# Properties predicted by machine learning

orthorhombic RuO3 (#18) by ML-r²SCAN+rVV10 -> shear modulus 75 GPa
orthorhombic AlGa2Y (#62) by ML-r²SCAN+rVV10 -> shear modulus 55 GPa
orthorhombic Ge5Mg2Pb2 (#64) by ML-r2SCAN -> shear modulus 21 GPa
tetragonal MgK2GeTe4 (#121) by ML-r2SCAN -> shear modulus 12 GPa